Rough figures, taken from calculations and perturbed at random

Task: estimate the approximate HSE06 result for the Y_Hf-Y_Hf pair in monoclinic HfO2.
Answer: charge-conserving binding energy for Y_Hf(0) + Y_Hf(0) → Y_Hf–Y_Hf(0) 0.32 eV